Estimated by a model fitted to DFT

## zinc-blende AlAs, defect pair of a B dopant on an Al site and vanadium at an interstitial site
estimated HSE06 results
binding energy (positive if they attract) (B_Al(0) + vanadium_i(+2) → B_Al–vanadium_i(+2)): 0.24 eV

## InGaZnO₄ (P2/m), defect pair of a Ge dopant on a Ga site and Be at an interstitial site (Ge_Ga–Beᵢ), alloy with ordered site occupancy
surrogate HSE06 results
binding energy (positive if they attract) (Ge_Ga(+1) + Be_i(+2) → Ge_Ga–Be_i(+3)): -0.73 eV

## ordered Hf₀.₅Zr₀.₅O₂ (Pc), defect pair of an In dopant on a Zr site and a La dopant on a Zr site (In_Zr–La_Zr), alloy with ordered site occupancy
ML-estimated HSE06 results
binding energy (positive if they attract) (between neutral defects): 0.91 eV

## zinc-blende SiGe (F-43m), C on Ge's site next to In on Si's site, an ordered alloy
ML-predicted HSE06 results
binding energy (positive if they attract) (C_Ge(0) + In_Si(-1) → C_Ge–In_Si(-1)): 0.6 eV

## bixbyite In₂O₃, defect pair of a C dopant on an In site and a Li dopant on an In site (C_In–Li_In)
surrogate HSE06 results
binding energy (positive if they attract) (C_In(+1) + Li_In(0) → C_In–Li_In(+1)): 1.42 eV

## quartz (SiO₂) (P3₂21), defect pair of a Br dopant on an O site and a S dopant on an O site (Br_O–S_O)
ML-predicted HSE06 results
binding energy (positive if they attract) (Fermi level at the valence band's top): -0.39 eV

## tetragonal rutile SnO₂, defect pair of a Be dopant on a Sn site and an O vacancy (Be_Sn–V_O)
surrogate HSE06 results
binding energy (positive if they attract) (Be_Sn(-2) + v_O(+2) → Be_Sn–v_O(0)): 2.87 eV

## beta-Si3N4 (P63/m), Cd on Si's site next to Mg on Si's site
ML-estimated HSE06 results
binding energy (positive if they attract) (Cd_Si(0) + Mg_Si(0) → Cd_Si–Mg_Si(0)): 1.14 eV